A fitted model's guesses for materials that may not exist

crystal	symmetry	method	electron-phonon resistivity at 300 K [uOhm cm]
PdCd₂	#227	ML-PBEsol	8.9
Ta₂BeFe₆B₄	#123	ML-PBEsol	34.3
Rh3As2	P-4m2	ML-r2SCAN	27.6
Co₂AgP₃	#164	ML-r2SCAN	36.0
Pd3PtAu2	P4/mmm	ML-r2SCAN	8.3
Mg₂ZrRu₂Cu	#123	ML-r2SCAN	11.3
Hf₂ZrMo	#123	ML-r2SCAN	42.5
In₆N₅	#12	ML-r2SCAN	52
Ca₂Pd₆Al	#225	ML-r2SCAN	7.0
YSc2Si4	Cmcm	ML-r2SCAN	40.6
SrCu2Ge2	I4/mmm	ML-PBEsol with spin–orbit coupling	12.9
Sr₇LaHg₇Au	#12	ML-r2SCAN	70
RhNi₂Si₆	#71	ML-PBEsol	10.6
LaCu₅	#191	ML-r2SCAN	23.5
Cu₂BiTe₃C₂	#35	ML-r2SCAN	44.6
Al8Zn16Cr9Ni3	P4/mmm	ML-r2SCAN	39.1